Approximate values from a learned model for possibly hypothetical materials (not calculations)

[ML-HSE06, on the structure from r2SCAN+rVV10] GeTa2O7 (Pnma, #62): electronic permittivity in HSE06 = 4.1
[ML-r2SCAN] IrY3O6 (R-3, #148): electronic permittivity = 4.6
[ML-HSE06, on the structure from r2SCAN+rVV10] Mg4MnTe4S (I-4): electronic permittivity = 5.0
[ML-HSE06] MgSr3Ge2O8 (P-3, #147): electronic permittivity = 3.1
[ML-r2SCAN] IrAg3NiScBaF14 (R3, #146): electronic permittivity = 3.1
[ML-r2SCAN] RhSnYF8 (Pna21, #33): electronic permittivity = 2.9
[ML-r2SCAN] ordered Mg2Sn0.5Si0.5 (P4/mmm, #123): electronic permittivity = 14
[ML-HSE06] CuMg2InTe4 (I-42m): electronic permittivity = 6.8
[ML-r2SCAN] TiTe2O6 (P21/c, #14): electronic permittivity = 4.6
[ML-HSE06] TiGeF8 (R-3, #148): electronic permittivity = 2.3
[ML-r2SCAN] Ca4NaB10O18IF2 (P21/c, #14): electronic permittivity by r2SCAN = 2.7
[ML-r2SCAN and r2SCAN+rVV10] CuAc2SbSe5 (Pnma, #62): electronic permittivity = 11
[ML-r2SCAN+U and HSE06] V2NiO5 (C2/c, #15): electronic permittivity = 5.8
[ML-HSE06] Ba6Ni21P6O44 (C2/c): electronic permittivity = 4.3
[ML-HSE06] Na2Li3FeO4 (Pnnm): electronic permittivity = 3.0
[ML-r2SCAN] NbBa2Li3O6 (Fddd, #70): electronic permittivity by r2SCAN = 3.9